an ML model of a learned potential gives amorphous silicon aluminum magnesium tantalum oxide (Al/(Si+Al+Mg+Ta) = 0.2, Mg/(Si+Al+Mg+Ta) = 0.13, Ta/(Si+Al+Mg+Ta) = 0.09) a mass density ρm of 2.91 g/cm³.
ML-r²SCAN+rVV10 predicts that the Pd (111)/α-MoB-structured WB (112) interface (remark: this method failed a lab check) has a W_sep of 4.21 J/m^2.
ML-r2SCAN gives LaCuGe₃ [No. 65] a G-modulus of 54 GPa.
ML-r²SCAN+rVV10 with HSE06 band edges predicts that the Pmc2₁ AlInN₂ (100) [wurtzite (11-20)]/Fd3̄m Si (110) interface, coincidence cell 2 has a valence band offset Ev(AlInN₂) − Ev(Si) of -1.49 eV.
ML-r²SCAN+rVV10 predicts that I4/mmm BaO₂ (001) with a Pbcn Rh₂S₃ (100) overlayer (remark: this method failed a lab check) has a W_sep of 0.63 J/m^2.
ML-r2SCAN predicts that ordered Mg₀.₆₂₅Cd₀.₃₇₅Te [No. 215] has a G-modulus of 13.7 GPa.
ML-r2SCAN gives ScMgCu₄ [No. 216] a G-modulus of 54 GPa.
ML-r²SCAN+rVV10 predicts that ordered Cs₀.₅Rb₀.₅CoCl₄ [No. 2] has a predicted band gap of 1.08 eV.